Values estimated by a neural network for possibly hypothetical materials.

We ran ML-r2SCAN+rVV10 on the NbRuS4 bilayer (remark: this method failed a lab check) and found that its work of separation is 0.373 J/m².
When melt-quenched amorphous indium titanium hafnium oxide (In0.67Ti0.23Hf0.1O1.665) is calculated with ML-r2SCAN+rVV10 (remark: a learned potential made the glass), the Young's modulus is 114 GPa.